Surrogate-model predictions

According to ML-predicted r²SCAN+rVV10, hexagonal TaS2(0001) grown on cubic Rb2PbCl6(111) (remark: this method failed a lab check: work of separation) has an interface separation energy of 0.22 J m-2. According to ML-predicted r²SCAN+rVV10, cubic HfN(100) grown on hexagonal ZrB2(0001) has an interface separation energy of 3.8 J m-2. According to ML-predicted r²SCAN+rVV10, trirutile Bi2MgO6(100) grown on tetragonal BaHI(001) has an interface separation energy of 0.61 J m-2. According to ML-predicted r²SCAN+rVV10, rock-salt HoS(100) grown on tetragonal Zr3Te(110) has an interface separation energy of 2.07 J m-2. At the ML-predicted r²SCAN+rVV10 level, cubic GaAs(110) grown on orthorhombic ScAlN2(010) [wurtzite (10-10)] shows an interface separation energy of 1.31 J m-2. At the ML-predicted r²SCAN+rVV10 level, Pm-3m HfRu(100) on Pm-3m HoTl(110) shows an interface separation energy of 3.53 J m-2. At the ML-predicted r²SCAN+rVV10 level, trigonal Zr5Te6(11-20) grown on cubic V3Sb(100) shows an interface separation energy of 2.61 J m-2. According to ML-predicted r²SCAN+rVV10, rhombohedral PdCoO2(01-12) grown on monoclinic LaNbO4(22-1) (remark: this method failed a lab check: work of separation) has an interface separation energy of 1.28 J m-2.